Ga4SnO7 (Pmn21) by ML-r2SCAN -> max. longitudinal piezo coefficient e 0.99 C/m²
Ga3FeBaSe7 (Cmm2) by ML-r2SCAN -> max. longitudinal piezo coefficient e 0.31 C/m²
ScTe3 (P1) by ML-r2SCAN+rVV10 and r2SCAN -> max. longitudinal piezo coefficient e 1.05 C/m²
PbGaCuTe4 (I-4) by ML-r2SCAN+rVV10 and r2SCAN -> max. longitudinal piezo coefficient e 0.28 C/m²
ZnSr2Si2O7 (P-42_1m) by ML-r2SCAN -> max. longitudinal piezo coefficient e 0.05 C/m²
TiLi2CaS4 (I-42m) by ML-r2SCAN -> max. longitudinal piezo coefficient e 0.50 C/m²
Ca4As2Te (I-42d) by ML-r2SCAN -> max. longitudinal piezo coefficient e 0.35 C/m²
AgInTiSe4 (I-4) by ML-r2SCAN+rVV10 and r2SCAN -> max. longitudinal piezo coefficient e 0.17 C/m²
ordered AgCd0.5Zn1.5GaS4 (P1) by ML-r2SCAN -> max. longitudinal piezo coefficient e 0.26 C/m²
HoAl3Sc4O12 (R32) by ML-r2SCAN -> max. longitudinal piezo coefficient e 0.73 C/m²
ordered W0.875Mo0.125S2 (P-6m2) by ML-r2SCAN+rVV10 and r2SCAN -> max. longitudinal piezo coefficient e 0.03 C/m²
Co(ClO3)2 (P21) by ML-r2SCAN and HSE06 -> max. longitudinal piezo coefficient e 0.15 C/m²
YLaAs2O8 (I-4m2) by ML-r2SCAN -> max. longitudinal piezo coefficient e 0.14 C/m²
LuY3O6 (Cmc2_1) by ML-r2SCAN -> max. longitudinal piezo coefficient e 0.38 C/m²
Re5NbTe8 (P1) by ML-r2SCAN+rVV10 and r2SCAN -> max. longitudinal piezo coefficient e 0.28 C/m²
benitoite-type CdKP3O9 by ML-r2SCAN -> max. longitudinal piezo coefficient e 0.12 C/m²